Calculated results with some random noise added

## monoclinic HfO2 [P21/c], Ca on Hf's site next to Ta on Hf's site
approximate HSE06 results
remark: the host may rearrange around Ca_Hf–Ta_Hf(+1); the host may rearrange around Ca_Hf(0)
binding energy E_b for (Ca(Hf)–Ta(Hf))¹⁺ from Ca(Hf)⁰ + Ta(Hf)¹⁺ (positive = bound): 0.05 eV

## wurtzite GaN, pair made of calcium substituting for gallium and magnesium substituting for gallium
approximate HSE06 results
binding energy E_b for neutral pair from neutral constituents (positive = bound): 0.08 eV